PtGeSe in Pca21, interstitial H / ML-HSE06 (remark: further charges may be stable) / (1+/0) defect level above the top of the valence band: 0.83 eV
pyrite-type SiN₂, C_N / ML-r2SCAN with HSE06 band edges (remark: further charges may be stable) / (1+/0) defect level above the top of the valence band: 0.63 eV
SiSeS in C2/m, F_S / ML-r2SCAN+rVV10 with HSE06 band edges (remark: further charges may be stable) / (1+/0) defect level above the top of the valence band: 1.27 eV
MgNb₂O₆ (magnesium metaniobate) in Pbcn, W_Nb / ML-DD-RSH-CAM (remark: further charges may be stable) / (1+/0) defect level above the top of the valence band: 4.45 eV
ZrTiIn2O7 in P-1, Nb on Zr's site / ML-HSE06 (remark: further charges may be stable) / (1+/0) defect level above the top of the valence band: 3.66 eV
LiYSe₂ in P2₁2₁2₁, Liᵢ / ML-HSE06 (remark: further charges may be stable) / (1+/0) defect level above the top of the valence band: 2.50 eV
HgGa₄S₅ in P-3c1, V_Ga / ML-HSE06 (remark: further charges may be stable) / (1+/0) defect level above the top of the valence band: 0.21 eV
Al₂S₃ (dialuminum trisulfide) in R-3c, Sn_Al / ML-HSE06 (remark: further charges may be stable) / (1+/0) defect level above the top of the valence band: 2.30 eV
BaLa2O4 in Fd-3m, La on Ba's site / ML-DD-RSH-CAM (remark: further charges may be stable) / (1+/0) defect level above the top of the valence band: 5.96 eV
LuVO₄ (lutetium vanadate) in I4₁/amd, Sr_O / ML-HSE06 (remark: further charges may be stable) / (1+/0) defect level above the top of the valence band: 3.82 eV
V₂O₅ (divanadium pentoxide) in Pnma, Hᵢ / ML-HSE06 (remark: further charges may be stable) / (1+/0) defect level above the top of the valence band: 2.62 eV
CdHgSe2 in P-4m2, interstitial Se / ML-HSE06 (remark: further charges may be stable) / (1+/0) defect level above the top of the valence band: 0.32 eV
WCaSr₃Cl₂O₁₀ in P2₁, Sr_Ca / ML-r2SCAN with HSE06 band edges (remark: further charges may be stable) / (1+/0) defect level above the top of the valence band: 0.84 eV
SnCdAg₂Se₂S₂ in Fmm2, Cu_Sn / ML-HSE06 (remark: further charges may be stable) / (1+/0) defect level above the top of the valence band: 0.01 eV
Zr₇Mg₂O₁₆ in R-3, Mn_Zr / ML-DD-RSH-CAM (remark: further charges may be stable) / (1+/0) defect level above the top of the valence band: 0.90 eV
MgBaAsF in P4/nmm, Nd_Ba / ML-r2SCAN with HSE06 band edges (remark: further charges may be stable; 4f levels left out) / (1+/0) defect level above the top of the valence band: 2.09 eV